Estimates, from a fitted model

Columns: ML-estimated formation enthalpy [eV/atom]; ML-estimated volume per atom [Å³ per atom]; ML-estimated incompressibility [GPa]; ML-estimated Debye characteristic temperature [K]
Sn5Pb3 | -0.02, 29.6, 45.0, 145
Sm4CrPb2O11 | -2.80, 15.36, 92, 301
CeSO | -3.02, 18.22, 104, 353
Be3S2 | -0.83, 12.83, 97, 701
Dy2Se3 | -2.10, 25.4, 71, 235
Au5Sm2Cl21 | -0.97, 28.0, 14.0, 126
AlSnMo | -0.19, 17.56, 130, 370
Rh4CO4 | -0.68, 11.12, 192, 369
Ge3Bi2S6 | -0.40, 23.9, 33.9, 209
Pb23B50 | 0.19, 14.09, 83, 301
SnTi2K4Cl16 | -1.85, 27.8, 13.4, 179
hexagonal Pb3Ag5 (P6_3/mcm) | 0.04, 21.4, 63, 147
CoCl3 | -0.87, 21.5, 23.1, 228
N3Zn8 | 0.01, 13.37, 98, 346
PrNaCl4 | -2.52, 26.0, 30.2, 223
CoPr2O4 | -2.98, 13.34, 134, 386
Nd0.8La0.2CoO2.985 | -2.58, 11.05, 174, 478
Li8ZnSeO8 | -1.99, 9.68, 78, 590
orthorhombic AlCo3Pr3 (Cmcm) | -0.22, 21.1, 63, 216
RuHg | 0.27, 17.04, 146, 237
TlK | -0.21, 35.9, 15.0, 122
EuBaSi | -0.57, 34.2, 29.4, 182
Ge2Bi3I17 | -0.34, 42.5, 11.4, 108
Ba2Gd3ErCl16 | -2.69, 25.9, 35.3, 215
Ni2ClGe | -0.52, 15.27, 81, 251
Sn4Na2O9 | -1.97, 12.46, 129, 451
WMo8Lu18Gd3 | -0.06, 24.6, 73, 197
RhNa5O4 | -1.46, 13.84, 55, 376
BrEu3S4 | -2.19, 24.1, 59, 237
Ag2BaTe2 | -0.88, 29.7, 39.2, 148
Cu3S2 | -0.27, 15.57, 89, 289
Ir4Al5 | -0.90, 14.40, 214, 375